Learned estimates of DFT results for known or invented materials (not simulated directly).

[ML-r2SCAN+rVV10 with HSE06 band edges] Al(001)/LaScO3(010) interface: electron barrier height = 2.15 eV
[ML-r2SCAN with hybrid band edges] amorphous Zr0.6Ga0.4O1.8 on GaN (remark: a learned potential made the glass; this method failed a lab check): conduction-edge offset (barrier for electrons) = 1.40 eV
[an ML model of the study of adsorption in HSE06 (starting from r2SCAN's structures)] Mo2O6Ta(11-20) surface in R3c, #161: O adsorption energy (HSE06) = -0.57 eV
[ML-DFT-r2SCAN] Ag2FeGaO4 in P2/m, (101) surface: ionization potential = 5.09 eV